{"formula": "CoZnZr3", "sg": "Cmc2_1, no. 36", "xc": "ML-DFT (r2SCAN)", "bulk elastic modulus [GPa]": 107}
{"formula": "Al4CdMnSe8", "sg": "P-4, no. 81", "xc": "ML-r²SCAN+rVV10", "bulk elastic modulus [GPa]": 41}